Machine-learning estimates:

cubic Ir in No. 225, dilute solid solution of platinum / ML-DFT (r2SCAN) / solution energy relative to the elemental solute: 0.26 eV